Approximate values from a learned model for possibly hypothetical materials (not first-principles results).

Crystal; Symmetry; Functional; Fröhlich polaron constant α of conduction electrons
WZn2O5; C2; ML-r2SCAN; 3.6
MgSnO4H2; C2/m; ML-r2SCAN; 1.5
La3Li2NaO6; I4_1/amd; ML-r2SCAN; 3.4
CaK2P2O7; P2_1/c; ML-r2SCAN; 3.6